Estimates, from a fitted model

# ML-estimated enthalpy of formation ΔH_f [eV per atom]; ML-estimated thermal conductivity [W/(cm K)]
YbB4Mo is -0.63, 0.13
GdAl2In is -0.48, 0.33
CaSmGeN3 is -1.14, 0.041
Ag3S is -0.05, 0.030
Nb0.92Rh0.08 is -0.09, 0.28
Ni2SnB2F12 is -2.56, 0.015
HfP3 is -0.78, 0.10
K2Zn3O4 is -1.72, 0.039
YBCl is -1.58, 0.12
ScCr2 is 0.01, 0.23
Ca3Y2O6 is -3.55, 0.031
HfMg0.54Zn2.46 is -0.28, 0.32
SnBi2O4 is -1.43, 0.016
Ge4Mn3 is -0.12, 0.064
Be3SiGeS7 is -0.93, 0.041
Ce5Hg24 is -0.33, 0.13